{"compound": "antifluorite Ir2P (100) on tetragonal Cu2ZnGeS4 (001)", "method": "ML-r2SCAN+rVV10 with HSE06 band edges", "remark": "this method failed a lab check", "Schottky barrier Φ_n [eV]": 0.66}
{"compound": "Fm-3m ThN(111) on Fm-3m K2O(111)", "method": "ML-r2SCAN+rVV10 with HSE06 band edges", "remark": "this method failed a lab check", "Schottky barrier Φ_n [eV]": 1.49}